Properties predicted by machine learning for possibly hypothetical materials (not calculations):

According to an ML model of an optimally tuned hybrid, Li6MgO4 in Cmcm has an estimated Eg of 8.0 eV.
At the ML-HSE06 level, RbAg2As in Cmcm shows an estimated Eg of 1.2 eV.
According to ML-HSE06, KMnBiO5 in R-3c has an estimated Eg of 1.9 eV.
According to ML-HSE06, CeTlBeN3 in P21/m has an estimated Eg of 1.8 eV.
According to ML-HSE06, K2B3O2N2F in P-1 has an estimated Eg of 5.6 eV.
According to ML-HSE06, BaLaSb2S6 in P21/c has an estimated Eg of 1.6 eV.
At the ML-HSE06 level, BSb2S4Cl in C2/m shows an estimated Eg of 2.3 eV.
At the ML-HSE06 level, C26H28CoN6O8 in P-1 shows an estimated Eg of 3.5 eV.
According to ML-HSE06, Ni14AlSb in P4/mmm has an estimated Eg of 0.0 eV.
At the ML-HSE06 level, Cs2CdSbCl in P21/m shows an estimated Eg of 1.5 eV.
According to ML-HSE06, CuMo3O10 in P-1 has an estimated Eg of 3.3 eV.
At the ML-G0W0 with spin-orbit coupling level, RbKSi6As6 in Pmc21 shows an estimated Eg of 2.1 eV.
According to an ML model of an optimally tuned hybrid with spin-orbit coupling, CsZn3CdAs3 in Imm2 has an estimated Eg of 0.9 eV.
At the ML-HSE06 level, Cd7Zn3O10 in Cmmm shows an estimated Eg of 0.8 eV.
According to ML-HSE06, Sr3TiNiO6 in R-3c has an estimated Eg of 4.4 eV.
At the ML-HSE06 with spin-orbit coupling level, YScBiO in P4/nmm shows an estimated Eg of 0.0 eV.
According to ML-HSE06, SrMn3(PO4)3 in Imma has an estimated Eg of 1.2 eV.
At the ML-HSE06 level, PaPO5 in C2/c shows an estimated Eg of 4.9 eV.
At the ML-HSE06 level, Na5Y2Zn6Cd4B3O20 in P212121 shows an estimated Eg of 3.0 eV.
According to ML-HSE06, NaAg3O2 in P21 has an estimated Eg of 1.6 eV.
According to ML-HSE06+D3, Na2SrGeTe4 in I-42m has an estimated Eg of 0.9 eV.
According to ML-HSE06, Sc2GeSe4 in C2/m has an estimated Eg of 1.2 eV.
According to ML-HSE06, Al18Sb14Se3S3 in P1 has an estimated Eg of 1.6 eV.
At the ML-HSE06 level, TbInSiO5 in C2/c (remark: 4f levels left out) shows an estimated Eg of 4.9 eV.